## ScF3 (110) on top of Mg3P2 (110)
ML-r2SCAN+rVV10 with HSE06 band edges results
valence band discontinuity ΔEv (positive if higher in ScF3): -5.66 eV

## CaMgS2(1 1 0) surface (space group P4/mmm, no. 123)
ML-r2SCAN+rVV10 results
ionization potential: 5.13 eV